Ba3Y5 (No. 63) by ML-DFT-r2SCAN → free-carrier plasma frequency 1.38 eV
largely disordered ReTl on amorphous SiO2 by ML-DFT-r2SCAN (remark: a learned potential made the glass; this method failed a lab check) → effective metal work function 3.78 eV
amorphous Ge93Al7 oxide by an ML model of a learned potential → density (d) 3.10 g/cm3
amorphous Fe70Ta13Zr17 by ML-DFT-r2SCAN (remark: a learned potential made the glass; the modulus is about 15% above a fully relaxed glass's) → elastic modulus (E) 123 GPa
ZrNb3(110) (No. 225) by ML-DFT-r2SCAN → workfunction 4.35 eV
P-31c Ti3O(10-10) on R-3 Te4O9(0001) by ML-r2SCAN+rVV10 with HSE06 band edges (remark: this method failed a lab check) → n-type Schottky barrier 0.42 eV
Sr2CrSbO6 (No. 148) by ML-r2SCAN+U → conduction-band effective mass 0.63 m0
BaAl2Zn3(11-20) (No. 191) by ML-DFT-r2SCAN → workfunction 3.40 eV